Estimates from a network trained on simulations for possibly hypothetical materials (not simulated directly):

ML-DD-RSH-CAM run on La3CuSnTe7 (P213), point defect Ti_La (remark: further charges may be stable) finished: ε(1+/0) − Ev = 0.22 eV
ML-DFT-r2SCAN run on a-SiO2 covered by IrZn (remark: a learned potential made the glass) finished: work of separation with slabs frozen at the interface geometry = 0.43 J/m^2
ML-DFT-r2SCAN run on Sr4Li2N (I4/mmm) finished: plasma frequency ωp = 2.47 eV
ML-r2SCAN+rVV10 run on Sc8OS3 (R-3m) finished: bulk modulus B = 87 GPa
ML-r2SCAN+rVV10 run on Cr2SeS2(110) surface (Immm) finished: E_vac − E_VBM = 5.74 eV
ML-DFT-r2SCAN run on Ge (Fm-3m), Si in dilute solid solution finished: impurity solution energy relative to its pure element = 0.32 eV
ML-DFT-r2SCAN run on PdCu2Te4 (C2/m) finished: plasma frequency ωp = 4.50 eV
ML-DFT-r2SCAN run on SrTe2O5 (Pbcn), at 300 K finished: lattice thermal conductivity κl in the absence of isotopic disorder = 1.01 W m⁻¹ K⁻¹
ML-DFT-HSE06 run on BaCdCl4(001) surface (P4/nbm), from the bulk band edges finished: E_vac − E_VBM = 8.52 eV
ML-DFT-r2SCAN run on SrLa2Cu2O6 (I4/mmm), pair of Sr_La and La_Sr antisite defects, charge: 0 finished: energy required to interchange two atoms on nearby lattice sites = 0.66 eV
ML-DFT-r2SCAN run on largely disordered CuNb on amorphous Al2O3 (remark: a learned potential made the glass) finished: work of separation with slabs frozen at the interface geometry = 2.72 J/m^2
ML-r2SCAN+rVV10 run on defect chalcopyrite CoGa2S4(100) surface finished: E_vac − E_VBM = 6.13 eV
ML-DFT-r2SCAN run on Ti7Si3 (P63mc) finished: plasma frequency ωp = 1.52 eV
ML-r2SCAN with HSE06's shift run on amorphous (SiO2)0.788(Bi2O3)0.212 (remark: a learned potential made the glass; this method failed a lab check) finished: estimated Tauc gap energy ET = 4.41 eV
ML-DFT-HSE06 run on CdZnTe2 (R3m), B on Te's site (remark: further charges may be stable) finished: ε(0/1-) − Ev = 0.24 eV
an ML model of a dielectric-dependent hybrid+SOC run on LaGa0.25Sc0.75O3/SrSnO3 heterostructure on LaAl0.75In0.25O3(001) (remark: this method failed a lab check) finished: hole barrier from LaGa0.25Sc0.75O3 into SrSnO3 = 0.83 eV
ML-DFT-r2SCAN run on Te4RuBi2 (I4/mcm) finished: estimated band gap Eg = 0.00 eV
ML-PBEsol+SOC run on La3SCl3 (I4132) finished: electron-phonon resistivity at 300 K = 116 uOhm cm
ML-r2SCAN+rVV10 with HSE06 band edges run on B3 AlSb (110)/orthorhombic CaCl2 (010) interface finished: hole barrier from AlSb into CaCl2 = 3.93 eV
ML-DFT-r2SCAN run on Y2HgI6 (P-31m) finished: electronic dielectric permittivity εel (r2SCAN meta-GGA) = 4.22
ML-DFT-r2SCAN run on Ca16HfGe15O48(100) surface (Fm-3m) finished: surface formation energy = 1.43 J/m^2
ML-RPBE run on IrFe2 (P63/mmc), (10-11) surface finished: hydrogen adsorption energy calculated with the RPBE functional = -0.54 eV
ML-DFT-HSE06 run on Mg6SiO8 (Fm-3m), point defect O_i (remark: further charges may be stable) finished: ε(1+/0) − Ev = 1.30 eV
ML-DFT-r2SCAN run on Na2Sn2O4N8·3H2O (C2) finished: static εr = 6.8